the cobalt manganese fluoride Co₂MnF₆ (P4₂/mnm, no. 136) was studied in ML-r²SCAN+U, where its predicted slope of the minimum direct gap vs. ln(V/V_0) equals 2.25 eV.